Please note that all values here are machine-learned estimates of the indicated method's results, not actual calculations or measurements. Some random noise has been added.

With exchange and correlation described by surrogate r²SCAN+rVV10, the work of separation (relaxed separated slabs minus the joined interface, per unit area, with the impurity on its preferred side) for Bi(0001) deposited over 2.3 atoms of Si per square nanometre on PtSi(111) (remark: this method has passed no lab check, and failed one on pairs that react) is 0.8 J/m².
Modelling one Co atom in an interstitial position where Sr meets Ge(001) (remark: an idealized interface) with surrogate r2SCAN, one finds that the segregation energy (negative when the best interface site is more stable than a site inside the semiconductor) is -1.4 eV.
For a system consisting of Nb at an interstitial site at the interface of VSi2 (CrSi2 type) on Ge(111) (remark: an idealized interface), the surrogate r2SCAN best-site segregation energy (interface minus semiconductor interior) is -2.98 eV.
The value we adopt for the surrogate r2SCAN relaxed interfacial work of separation of the interface between Pt3Sn(111) and S-ended Ti2SC(0001) containing a sheet density of 5.2e14 Cl atoms per cm² (remark: not checked against measurements) is 0.1 J/m².
In the surrogate r2SCAN description of interstitial Ru placed at the Rh2Ge-on-Si(001) interface (remark: an idealized interface), the energy of segregation (dopant at the optimal interface site minus dopant in the semiconductor) is -2.6 eV.
With exchange and correlation described by surrogate r2SCAN, the relaxed separation energy per unit area for the CuZn(110)/CoSi(110) stack with 10.2 atoms of F per square nanometre between the layers (remark: not checked against measurements) is 0.3 J/m².
At the surrogate r²SCAN+rVV10 level, the relaxed interfacial work of separation for the CuAu(101)/NaF(001) stack with F at an areal density of 8.8 nm^-2 between the layers (remark: this method failed a lab check: a work of adhesion's change between two substrates) is 0.6 J/m².
For a manganese–platinum defect pair (Mn(W)–Ptᵢ) in 2H-WSe₂, surrogate HSE06 gives the binding energy (positive if they attract) (between neutral defects) as 1.2 eV.
The entry for the vacancy-centred Al2MgV cluster in silicon (remark: all defects neutral) records the surrogate HSE06 overall binding energy as about 4.2 eV.
Evaluating the interfacial work of separation (both surfaces relaxed, impurity retained by the one that binds it more strongly) for polar orthorhombic hafnia-structured ZrO2(210) covered first with Si at a coverage of 0.81 ML and then with TiAl(101) (remark: this method failed a lab check: a work of adhesion's change between two substrates) with surrogate r²SCAN+rVV10 gives 1.21 J/m².
With surrogate r²SCAN+rVV10, the relaxed separation work (lower of the values for leaving the impurity on the film or on the substrate) for V(110) deposited over 11.4 atoms of Si per square nanometre on Y2O3(110) (remark: this method failed a lab check: a work of adhesion's change between two substrates) is 1.46 J/m².
